{"compound": "Hf3N2", "space_group": "No. 85", "method": "ML-r2SCAN", "intraband plasma frequency [eV]": 3.43}